Lu3MnFeSb3O14 in P-43m was studied in ML-r2SCAN+U, where its estimated bandgap volume deformation potential α_V equals 1.89 eV.
Within ML-r2SCAN, Ag3MoF9 in Pm is found to have an estimated bandgap volume deformation potential α_V of 1.68 eV.
NiSn(BO3)2 in R-3 was studied in ML-r2SCAN+U, where its estimated bandgap volume deformation potential α_V equals -5.23 eV.
SrBiAlS4 in P21/m was studied in ML-r2SCAN+rVV10, where its estimated bandgap volume deformation potential α_V equals 0.92 eV.
Ba2Ca2Sb2O in I4/mmm was studied in ML-r2SCAN+rVV10, where its estimated bandgap volume deformation potential α_V equals 2.33 eV.
Within ML-r2SCAN, Ge3(AsO4)F3 in P1 is found to have an estimated bandgap volume deformation potential α_V of 1.77 eV.
Within ML-r2SCAN+U, Mg14Zn3CuO18 in I-42d is found to have an estimated bandgap volume deformation potential α_V of 1.08 eV.
Within ML-r2SCAN+rVV10, Rb6Co2Te4HAu in Immm is found to have an estimated bandgap volume deformation potential α_V of 0.55 eV.
Cd4B2Se6O25 in P-3 was studied in ML-r2SCAN, where its estimated bandgap volume deformation potential α_V equals -1.72 eV.
Within ML-r2SCAN, Mg10Si3O14H4 in Pnnm is found to have an estimated bandgap volume deformation potential α_V of -6.80 eV.
Within ML-r2SCAN, RaMo2TeO9 in P21 is found to have an estimated bandgap volume deformation potential α_V of 1.56 eV.
Within ML-r2SCAN+rVV10, B16H16Bi6O8 in P-1 is found to have an estimated bandgap volume deformation potential α_V of 2.21 eV.
Within ML-r2SCAN, KNaPtF6 in P312 is found to have an estimated bandgap volume deformation potential α_V of -0.41 eV.
Within ML-r2SCAN, Gd3CdGaMoS9 in C2/c is found to have an estimated bandgap volume deformation potential α_V of 0.80 eV.
Ag2CoScF7 in Imm2 was studied in ML-r2SCAN, where its estimated bandgap volume deformation potential α_V equals 1.34 eV.
Within ML-r2SCAN, Cd5SeS4 in P3m1 is found to have an estimated bandgap volume deformation potential α_V of -1.77 eV.
Within ML-r2SCAN+U, TaMo2O6 in P42nm is found to have an estimated bandgap volume deformation potential α_V of 1.64 eV.
Sr3Cu2O4F2 in I4/mmm was studied in ML-r2SCAN, where its estimated bandgap volume deformation potential α_V equals -0.44 eV.
Within ML-r2SCAN, Cs2WSe2S2 in Pnma is found to have an estimated bandgap volume deformation potential α_V of 0.85 eV.
Within ML-r2SCAN, SnGe9 in P21 is found to have an estimated bandgap volume deformation potential α_V of -5.57 eV.
Within ML-r2SCAN, VCoO4 in I-4 is found to have an estimated bandgap volume deformation potential α_V of -0.12 eV.
Sn2(LaO3)Br in P321 was studied in ML-r2SCAN, where its estimated bandgap volume deformation potential α_V equals 1.92 eV.
Within ML-r2SCAN, Ba2ZnMn2O7 in P-421m is found to have an estimated bandgap volume deformation potential α_V of -1.55 eV.